We used a machine-learned model to estimate what the named method would give for every value below; these are not calculations or measurements. Some random noise has been added.

ML-HSE06 predicts the defect-pair binding energy (all species neutral, positive for attraction) for fluorite CaF2 with the F monovacancy sitting right next to a single Be atom replacing Ca to be 0.5 eV.
At the ML-HSE06 level, the binding energy (cost of moving the two defects far apart, all species neutral) for the 1NN complex of Na occupying one Al site with the Ag-on-Al substitution in LaAlO3 is about -0.1 eV.
For reference, the ML-HSE06 pair dissociation energy (energy needed to split the neutral pair into isolated neutral defects) for the nearest-neighbour pair of P on the In sublattice and the V_Ga defect in InGaAs2 is 1.9 eV.
Note that the ML-HSE06 overall cluster binding energy (all species neutral, positive when more stable than the fully separated parts) for a monovacancy with two Si and two Se substituted in its first shell in Ge is 4.42 eV.
[ML-r2SCAN] The work of separation (relaxed separated slabs minus the joined interface, per unit area, with the impurity on its preferred side) for the Ir(111)/B-type pentoxide-type Nb2O5(110) interface with O at an areal density of 5.4 nm^-2 (remark: not checked against measurements) is about 0.4 J/m2.
The minimum segregation energy (interface minus semiconductor interior, at the most favourable site) that ML-r2SCAN assigns to P on the Si sublattice at the boundary between Si(111) and a film of ReSi (remark: an idealized interface) is about -0.38 eV.
For reference, the ML-r2SCAN+rVV10 work of adhesion (energy per area to part the interface into relaxed surfaces, leaving the impurity where the energy is lower) for Zn(0001)/W-ended tungsten carbide-type WC(0001) with 0.78 ML of Ti between film and substrate (remark: this method has passed no lab check, and failed one on pairs that react) is 2.7 J/m².
